{"formula": "nickel monoaluminide (110)/pseudobrookite-type tantalum(V) nitride (110)", "xc": "ML-r2SCAN+rVV10", "remark": "this method failed a lab check", "reversible work per unit area to separate the interface into two free surfaces [J/m^2]": 1.50}